Surrogate-model predictions

Calculations on vacancy-mediated silicon diffusion in ZnS in F-43m (zinc-blende, on S's site, paired with a vacancy of S, charge 0) with estimated r2SCAN yield a diffusion barrier of 2.12 eV. With estimated HSE06, we obtain for Y on Ga's site next to interstitial Li in zinc-blende GaAs in F-43m a binding energy of the neutral pair of 0.1 eV. Calculations on Mn on Al's site next to Si on Al's site in wurtzite AlN in P63mc with ML-HSE06 yield a binding energy with pair and constituents neutral of 3.98 eV. With estimated HSE06, we obtain for the Se monovacancy next to an interstitial Li atom in bulk 2H-WSe2 a fixed-charge binding energy for v_Se(-1) + Li_i(+1) → v_Se–Li_i(0) of 0.85 eV. Calculations on Cu in place of one Mo atom next to Lu substituting for Mo in 2H-MoS2 in P63/mmc with estimated HSE06 yield a binding energy (positive if they attract) (between neutral defects) of 0.63 eV. Calculations on Rh-site P with an adjacent Rh vacancy in Rh (fcc) with ML-estimated r2SCAN yield a kinetic barrier to long-range diffusion of 1.2 eV. Calculations on the nearest-neighbour pair of interstitial Cu and one N atom in place of a host O atom in monoclinic ZrO2 with ML-predicted HSE06 yield a binding energy for N_O(-1) + Cu_i(-1) → N_O–Cu_i(-2) of 0.15 eV. Calculations on C occupying one N site adjacent to the S_N substitutional defect in Si2N2O in Cmc21 with ML-estimated HSE06 yield a pair binding energy at total charge +1 of 0.12 eV.